Properties predicted by machine learning for real and hypothetical materials (not calculations).

[ML-r2SCAN meta-GGA] Cd2GaF7 (P21/c): m_e* = 0.4 m₀
[ML-r2SCAN meta-GGA] triclinic Li2Be8Zn3Ag3P9 (P-1): effective mass of a hole (m*_h) = 0.4 m₀
[ML-r2SCAN+rVV10] K3AuO (110) [Pm-3m]/YbSi2 (11-21) [P6/mmm] interface (remark: this method failed a lab check): work of separation = 0.6 J m⁻²
[ML-r2SCAN+rVV10] monoclinic Y6Si2Ge4Sb3 (P2/m): ΔE_f = -0.9 eV atom⁻¹
[ML-r2SCAN meta-GGA] ScAu/AlGaN2 (10-10): interface energy E_int = -0.8 J m⁻²
[ML-r2SCAN+rVV10 with HSE06 band edges] Cu3Au (111) bonded to quartz-structured GeO2 (0001): Schottky barrier height for electrons = 0.5 eV
[ML-BEEF-vdW, on RPBE's structures] cubic silver zirconium oxide Ag6ZrO8 (Fm-3m), (111) surface: O adsorption energy (BEEF-vdW) = 2.8 eV
[ML-r2SCAN meta-GGA] tetragonal tantalum technetium germanide Ta2Tc5Ge2 (I4/mmm), neutral Ta vacancy, Ta-rich: formation enthalpy = 2.9 eV